Wherever a method is named below, the value is a machine-learned estimate of what it would give, not a calculation or measurement. Some random noise has been added.

The entry for Ta on Si's site next to Y on Si's site in diamond cubic Si (Fd-3m) records the ML-HSE06 pair binding energy (neutral pair from neutral constituents, > 0 is attractive) as about 4.1 eV.
In ML-HSE06, the interstitial trapping energy (energy before capture minus energy after, neutral charge states throughout) associated with one platinum atom in an interstitial position held at a single Be4V defect in diamond-cubic Ge (Fd-3m) is 3.14 eV.
System: C on Ge's site next to interstitial vanadium in diamond-cubic Ge (Fd-3m); functional: ML-HSE06; pair binding energy (neutral defects, positive if bound): 1.1 eV.
The predicted capture energy (drop in energy on adding one neutral interstitial to the neutral cluster) for a single vanadium interstitial trapped by a vacant site bordered by one N in substitutional positions in Si, using ML-HSE06, is 3.52 eV.
When Ge (germanium) containing the sodium interstitial attached to a dopant-vacancy complex of composition Se4V is treated with ML-HSE06, the trapping energy (energy released when the neutral cluster binds one more neutral interstitial) is 1.7 eV.
For a system consisting of the N–Ba complex ($\mathrm{N_{Si}}$–$\mathrm{Ba_{Si}}$) in diamond cubic Si (Fd$\bar{3}$m), the ML-HSE06 binding energy (positive if they attract) (between neutral defects) is about 2.9 eV.
Question: For Mg_Si–Au_Si in diamond cubic Si (Fd-3m), what is the E_bind (neutral pair from neutral constituents, positive means attraction) in ML-HSE06? Answer: about 1.5 eV.
We report the ML-HSE06 association energy for neutral defects (isolated defects minus complex) for Pt on Ge's site next to interstitial Cr in zinc-blende SiGe (F-43m, an ordered alloy) as 1.9 eV.
The predicted E_b (neutral defects, > 0 is attractive) for the complex formed by boron substituting for germanium and hafnium at an interstitial site in zinc-blende Si0.5Ge0.5 (ordered alloy), using ML-HSE06, is 1.4 eV.
The value we adopt for the ML-HSE06 association energy for neutral pair from neutral constituents (positive = bound) of Ni on Si's site next to interstitial Ti in diamond cubic Si (Fd-3m) is about 2.40 eV.
Turning to the In_Ge–Br_Si complex in zinc-blende SiGe (atomically ordered alloy), the ML-HSE06 pairing energy (neutral pair from neutral constituents, isolated defects minus complex) amounts to 2.0 eV.
Evaluating the association energy (positive means attraction) for neutral pair from neutral constituents for the complex formed by a lithium interstitial and a substitutional beryllium dopant in diamond-cubic germanium with ML-HSE06 gives 0.9 eV.
At the ML-HSE06 level, the binding energy Eb (positive = bound) for neutral pair from neutral constituents for the (Mn(i) + F(Ge)) complex in zinc blende Si0.5Ge0.5 (an ordered alloy) is about 2.57 eV.
